ML-r2SCAN predicts that Mg and Zn on each other's sites in Ba4MgZn3 [P4/mmm] (charge: 0) has a close anti-site pair energy of -0.1 eV.
ML-r2SCAN predicts that a single silver impurity atom in body-centered cubic gallium [Im-3m] has a solution enthalpy referenced to the pure solute element of 0.3 eV.
ML-r2SCAN predicts that a (150)-oriented CeGeSi2 surface [Cmcm] has a specific surface energy of 0.9 J/m^2.
ML-r2SCAN gives a neutral K monovacancy (V_K) in K2Pd3Se4 (potassium palladium selenide) [Pmmn] (at the K-rich extreme) an E_form of 3.2 eV.
ML-r2SCAN+rVV10 predicts that a (11-20)-oriented Zn2AlAsS2 surface [P3m1] (from the bulk band edges) has an ionization energy of 5.5 eV.
ML-r2SCAN+rVV10 predicts that a-Hf0.47Zr0.32Sr0.21O1.79 (remark: a learned potential made the glass) has a ρ of 7.0 g cm⁻³.
ML-r2SCAN+rVV10 predicts that a (100)-oriented AuSeS surface [C2] has an ionization energy of 5.5 eV.
ML-HSE06+D3 predicts that Rb2NaAlAs2 [Cmce] has a formation energy of -0.7 eV/atom.
ML-r2SCAN+rVV10 with HSE06 band edges predicts that Te on the S site (Te_S) in KS2 (potassium tetrasulfide) [Pa-3] (remark: further charges may be stable) has a transition level ε(0/-1) measured from the VBM of 2.7 eV.
ML-r2SCAN+U+rVV10 gives Cu7NiO8 (copper nickel oxide) [P4/mmm] a formation energy of -0.8 eV/atom.
ML-r2SCAN+rVV10 predicts that Y5AsSe4 [I4/mmm] has a ħω_p of 5.0 eV.
ML-r2SCAN gives the Ti-Sn compound Ti5Sn [Cmcm] a ħω_p of 1.9 eV.